Machine-learning estimates, not calculations

estimated DFT (r2SCAN) run on ZnSe (zinc selenide) (F-43m), Br diffusing interstitially, zinc-blende, q=-1 finished: migration barrier = 0.94 eV
ML-DFT (r2SCAN) run on ZrO2 (P42/nmc), Sn migration by the interstitial mechanism, tetragonal, charge +4 finished: migration barrier = 2.51 eV